Calculated results with some random noise added

crystal & system & method & charge-neutral pair binding energy [eV] \\
\hline
monoclinic HfO2 & W-on-Hf substitution paired with Mg on the Hf sublattice at nearest-neighbour distance & approximate HSE06 & 4.6 \\